A fitted model's guesses for possibly hypothetical materials:

formula & method & remark & n-type Schottky barrier [eV] \\
\hline
Zr₃Ir/CdSe(101̄0) & ML-r2SCAN with HSE06 band edges & this method failed a lab check & -0.3 \\
AuGa/SiGe(001) & ML-r2SCAN with HSE06 band edges & this method failed a lab check & 0.8 \\
PdCoO₂/AlGaN₂(0001̄) & ML-r2SCAN with HSE06 band edges & this method failed a lab check & 2.7 \\
ScCo/CdSe(0001) & ML-r2SCAN with HSE06 band edges & this method failed a lab check & -0.5 \\
Be₄B/AlP(001) & ML-r2SCAN with HSE06 band edges & this method failed a lab check & 0.5 \\
Er₅Si₃/ZnO(0001̄) & ML-r2SCAN with HSE06 band edges & this method failed a lab check; 4f levels left out & -0.1 \\
TiIr on AlN(000-1) & ML-r2SCAN with HSE06 band edges & this method failed a lab check & 2.3 \\
TaB on AlAs(110) & ML-r2SCAN with HSE06 band edges & this method failed a lab check & 0.8 \\
TaV₂/SiGe(001) & ML-r2SCAN with HSE06 band edges & this method failed a lab check & 0.6 \\
ZrRu/AlGaN₂(101̄0) & ML-r2SCAN with HSE06 band edges & this method failed a lab check & 1.4 \\
AuSn/O-terminated diamond(001) & ML-r2SCAN with HSE06 band edges & this method failed a lab check & 3.1 \\
PdSi/ZnO(101̄0) & ML-r2SCAN with HSE06 band edges & this method failed a lab check & -0.1 \\
Zr₂Si/α-Ga₂O₃(0001) & ML-r2SCAN with HSE06 band edges & this method failed a lab check & 0.0 \\
CoGa on ZnSe(001) & ML-r2SCAN with HSE06 band edges & this method failed a lab check & 1.0 \\
HfSn on Ge(110) & ML-r2SCAN with HSE06 band edges & this method failed a lab check & 0.5 \\
Zr₂Ag/4H-SiC(0001) & ML-r2SCAN with HSE06 band edges & this method failed a lab check & 1.3 \\
Y₅Ge₃/SiGe(001) & ML-r2SCAN with HSE06 band edges & this method failed a lab check & 0.3 \\
Ir₂P/InAlAs₂(001) & ML-r2SCAN with HSE06 band edges & this method failed a lab check & 0.6 \\
α-FeSi₂/InAlAs₂(001) & ML-r2SCAN with HSE06 band edges & this method failed a lab check & 0.6 \\
YRh₂/GaSb(110) & ML-r2SCAN with HSE06 band edges & this method failed a lab check & 0.3 \\
FeB₄/InGaAs₂(001) & ML-r2SCAN with HSE06 band edges & this method failed a lab check & -0.1 \\
ScRh₃/InGaAs₂(110) & ML-r2SCAN with HSE06 band edges & this method failed a lab check & -0.1 \\
RhGa/AlN(0001) & ML-r2SCAN with HSE06 band edges & this method failed a lab check & 2.5 \\
TiZn₂/GaN(101̄0) & ML-r2SCAN with HSE06 band edges & this method failed a lab check & 0.6 \\
LaZn₄/c-BN(110) & ML-r2SCAN with HSE06 band edges & this method failed a lab check & 2.3 \\
CaAl₂/N-terminated diamond(001) & ML-r2SCAN with HSE06 band edges & this method failed a lab check & 3.3 \\
PdCu₃/GaN(0001̄) & ML-r2SCAN with HSE06 band edges & this method failed a lab check & 2.0 \\
VPt/ZnSe(001) & ML-r2SCAN with HSE06 band edges & this method failed a lab check & 1.3 \\
Hf₅Ga₃/diamond(001) & ML-r2SCAN with HSE06 band edges & this method failed a lab check & 4.0 \\
Cr₃Ga/ZnSe(110) & ML-r2SCAN with HSE06 band edges & this method failed a lab check & 0.8 \\
TaRu/diamond(110) & ML-r2SCAN with HSE06 band edges & this method failed a lab check & 4.4 \\
Co₂Si/AlN(0001̄) & ML-r2SCAN with HSE06 band edges & this method failed a lab check & 2.9 \\